MgIn2SnO6 (R3, #146) by ML-r2SCAN → effective e33 along the optimum direction 0.68 C/m2
SrSc2F8 (C2, #5) by ML-r2SCAN → effective e33 along the optimum direction 0.64 C/m2
RaPbGe3O9 (P-6c2, #188) by ML-r2SCAN → effective e33 along the optimum direction 0.07 C/m2
BaSiTeO6 (P-6c2, #188) by ML-r2SCAN → effective e33 along the optimum direction 0.15 C/m2
SrZnNiTi3O9 (P3, #143) by ML-r²SCAN+U and HSE06 → effective e33 along the optimum direction 0.33 C/m2
Ho3GaO6 (Cmc21, #36) by ML-r2SCAN → effective e33 along the optimum direction 0.30 C/m2
MnZrSnO6 (P42nm, #102) by ML-r²SCAN+U and HSE06 → effective e33 along the optimum direction 0.18 C/m2
Mg2Ge2AsP3 (C2) by ML-r2SCAN → effective e33 along the optimum direction 0.14 C/m2
ZrSnTe4 (Cmc21, #36) by ML-r²SCAN+rVV10 and r²SCAN → effective e33 along the optimum direction 0.36 C/m2
Ca9Mg4Hg3O16 (I-4, #82) by ML-r2SCAN → effective e33 along the optimum direction 0.56 C/m2
Ba5Ti2Co3CuO16 (P-421m, #113) by ML-r²SCAN and HSE06 → effective e33 along the optimum direction 0.54 C/m2
Rb3Fe5Pt2Br21 (P21) by ML-r²SCAN+U+rVV10 and HSE06 → effective e33 along the optimum direction 0.10 C/m2